Estimated by a model fitted to DFT

compound  symmetry  system  method  remark  result
m-hafnium dioxide  -  nitrogen at an interstitial site neighboring indium at the hafnium position  ML-HSE06  -  association energy (In$_{Hf}^{0}$ + N$_{i}^{3+}$ ⇌ (In$_{Hf}$–N$_{i}$)$^{3+}$, positive = bound) 0.9 eV
tetragonal zirconium oxide  -  interstitial nickel (Ni$_{i}$) diffusion, singly positive  ML-predicted r²SCAN  -  migration barrier 1.72 eV
alpha-quartz SiO2  P3221  As on Si's site next to interstitial K  surrogate HSE06  -  association energy (As$_{Si}^{-}$ + K$_{i}^{+}$ ⇌ (As$_{Si}$–K$_{i}$)$^{0}$, positive = bound) 1.72 eV
zinc-blende aluminium arsenide  -  vacancy-mediated carbon diffusion on the arsenic sublattice, net charge 0  ML-HSE06  -  migration barrier 2.64 eV
wurtzite gallium(III) nitride  -  titanium at the gallium position neighboring fluorine at the nitrogen position  ML-predicted HSE06  -  association energy (Fermi level at the conduction band minimum, positive = bound) 0.62 eV
diamond cubic elemental silicon  Fd$\bar{3}$m, cubic  iron at an interstitial site neighboring a substitutional silver impurity  ML-predicted HSE06  shallow levels aren't counted  (0/−) defect level above the top of the valence band 0.71 eV
α-aluminium oxide  R$\bar{3}$c, rhombohedral  tungsten at the aluminum position neighboring beryllium at the aluminum position  ML-HSE06  -  association energy (Be$_{Al}^{-}$ + W$_{Al}^{2-}$ ⇌ (Be$_{Al}$–W$_{Al}$)$^{3-}$, positive = bound) -0.62 eV
wurtzite aluminium nitride  -  interstitial sulfur (S$_{i}$) diffusion, doubly positive  surrogate r²SCAN  -  migration barrier 1.69 eV
C (carbon)  Fd$\bar{3}$m, cubic  chlorine at an interstitial site neighboring a substitutional sulfur impurity  surrogate HSE06  shallow levels aren't counted  (0/−) defect level above the top of the valence band 4.29 eV
anatase titania  -  interstitial chromium (Cr$_{i}$) diffusion, singly positive  estimated HSE06  -  migration barrier 0.93 eV
beta-Ga2O3  C2/m  interstitial Cu next to interstitial F  surrogate HSE06  -  association energy (neutral defects, positive = bound) 3.59 eV
β-trisilicon tetranitride  -  interstitial carbon (C$_{i}$) diffusion, net charge 0  ML-predicted r²SCAN  -  migration barrier 1.12 eV
HfZrO$_{4}$ (hafnium zirconate)  Pc, monoclinic  zirconium-site vacancy neighboring nitrogen at the oxygen position, an ordered alloy  estimated HSE06  shallow levels aren't counted  (3+/+) defect level below the bottom of the conduction band 3.7 eV
zinc-blende gallium(III) phosphide  F$\bar{4}$3m, cubic  gallium-site vacancy neighboring selenium at the phosphorus position  surrogate HSE06  -  association energy (Fermi level in the middle of the gap, positive = bound) 1.75 eV
4H-carborundum  -  magnesium at the silicon position neighboring boron at the silicon position  ML-estimated HSE06  -  association energy (B$_{Si}^{-}$ + Mg$_{Si}^{+}$ ⇌ (B$_{Si}$–Mg$_{Si}$)$^{0}$, positive = bound) 0.87 eV
bixbyite scandium(III) oxide  -  interstitial fluorine (F$_{i}$) diffusion, singly negative  estimated HSE06  -  migration barrier 1.52 eV
wurtzite zinc(II) oxide  P6$_{3}$mc, hexagonal  zinc self-interstitial neighboring chlorine at the oxygen position  ML-estimated HSE06  -  association energy (Fermi level at the conduction band minimum, positive = bound) -0.62 eV
ZB indium(III) phosphide  -  niobium at the indium position neighboring beryllium at the indium position  estimated HSE06  shallow levels aren't counted  (0/−) defect level above the top of the valence band 1.29 eV